Approximate values: calculated results with some random noise added.

For the vacancy–Sr complex (v_O–Sr_Hf) in ordered Hf₀.₅Zr₀.₅O₂ (Pc, an ordered alloy), approximate r²SCAN gives the complex binding energy (energy cost of separating the pair) for (Sr_Hf-v_O)⁴⁻ from Sr_Hf²⁻ + v_O²⁻ as 0.5 eV.
Method: approximate HSE; property: complex binding energy (energy cost of separating the pair) for Fermi level at the conduction band minimum; structure: the Be–Be complex (Be_In–Be_In) in InP; value: -0.3 eV.
For reference, the approximate HSE complex binding energy (energy cost of separating the pair) for Fermi level at the conduction band minimum for Mg on Si's site next to Sc on Si's site in 4H-SiC (P63mc) is about -0.83 eV.
Modelling the P–Al complex (P_Si–Al_Si) in 4H-SiC (P6₃mc) with approximate HSE, one finds that the complex binding energy (energy cost of separating the pair) for Fermi level in the middle of the gap is about 0.71 eV.
Question: For an oxygen divacancy (v_O–v_O) in theta-Al₂O₃, what is the complex binding energy (energy cost of separating the pair) for (v_O-v_O)⁻ from v_O⁻ + v_O⁰ in approximate r²SCAN? Answer: about 0.2 eV.
We report the approximate HSE complex binding energy (energy cost of separating the pair) for Fermi level in the middle of the gap for the Cu–Sc complex (Cuᵢ–Sc_Hf) in monoclinic HfO₂ (P2₁/c) as about 0.84 eV.
The approximate r²SCAN functional places the complex binding energy (energy cost of separating the pair) for (As_Si-v_Si)⁺ from As_Si⁺ + v_Si⁰ for the vacancy–As complex (v_Si–As_Si) in 4H-SiC (remark: As_Si–v_Si(+1) can rearrange into a lower defect; As_Si–v_Si can rearrange into a lower defect; v_Si can rearrange into a lower defect) at 0.1 eV.
In the case of the Bi–Al complex (Bi_Ge–Al_Ge) in Ge, the complex binding energy (energy cost of separating the pair) for Fermi level at the valence band maximum from approximate HSE is 0.84 eV.
In this work, the complex binding energy (energy cost of separating the pair) for (C_B-S_N)⁰ from C_B⁻ + S_N⁺ for C on B's site next to S on N's site in BN (F-43m) (remark: C_B–S_N(0) can rearrange into a lower defect; C_B–S_N can rearrange into a lower defect) at the approximate HSE level is about 1.68 eV.
If approximate PBE0 is used for the Mg–Mg complex (Mg_Hf–Mg_Hf) in ordered Hf₀.₅Zr₀.₅O₂ (Pc, an ordered alloy) (remark: the host may rearrange around Mg_Hf–Mg_Hf(0); the host may rearrange around Mg_Hf(0)), the resulting complex binding energy (energy cost of separating the pair) for (Mg_Hf-Mg_Hf)⁰ from Mg_Hf⁰ + Mg_Hf⁰ is 1.6 eV.
The short answer is that the approximate r²SCAN complex binding energy (energy cost of separating the pair) for (Be_Al-Zn_Al)⁰ from Be_Al⁰ + Zn_Al⁰ for the Zn–Be complex (Zn_Al–Be_Al) in AlN is about 0.00 eV.
